ML-DFT (r2SCAN) gives TiNbPt (space group Imma, no. 74) an absorption cross section per unit volume of a small sphere in water from 700 to 1350 nm of 3.33 μm²/μm³. ML-DFT (r2SCAN) gives SrPd4AlSn2 (space group R-3m) an absorption cross section per unit volume of a small sphere in water from 700 to 1350 nm of 4.57 μm²/μm³. ML-DFT (r2SCAN) gives Ca2Au3Ge2 (space group Cmcm) an absorption cross section per unit volume of a small sphere in water from 700 to 1350 nm of 6.03 μm²/μm³. ML-DFT (r2SCAN) predicts that Y4ZrCo3Cu2Si (space group P63/mmc) has an absorption cross section per unit volume of a small sphere in water from 700 to 1350 nm of 4.51 μm²/μm³. ML-DFT (r2SCAN) predicts that Sr2CaGe2 (space group P2/m, no. 10) has an absorption cross section per unit volume of a small sphere in water from 700 to 1350 nm of 3.82 μm²/μm³. ML-DFT (r2SCAN) gives La5Ni2As (space group I4/mcm, no. 140) an absorption cross section per unit volume of a small sphere in water from 700 to 1350 nm of 5.10 μm²/μm³. ML-DFT (r2SCAN) predicts that LuPd10Pt10Rh3 (space group P1, no. 1) has an absorption cross section per unit volume of a small sphere in water from 700 to 1350 nm of 2.45 μm²/μm³. ML-DFT (r2SCAN) predicts that Zr4AgGeN2 (space group P-6m2, no. 187) has an absorption cross section per unit volume of a small sphere in water from 700 to 1350 nm of 4.72 μm²/μm³. ML-DFT (r2SCAN) gives Pd3Ga (space group Pm-3m) an absorption cross section per unit volume of a small sphere in water from 700 to 1350 nm of 4.17 μm²/μm³. ML-DFT (r2SCAN) gives BaZr3Cu4Ir2Pd2 (space group R-3m, no. 166) an absorption cross section per unit volume of a small sphere in water from 700 to 1350 nm of 5.58 μm²/μm³. ML-DFT (r2SCAN) gives Ni3PtP2 (space group P4mm, no. 99) an absorption cross section per unit volume of a small sphere in water from 700 to 1350 nm of 5.91 μm²/μm³. ML-DFT (r2SCAN) predicts that Sc3Mn2PdGe3 (space group Amm2, no. 38) has an absorption cross section per unit volume of a small sphere in water from 700 to 1350 nm of 5.06 μm²/μm³.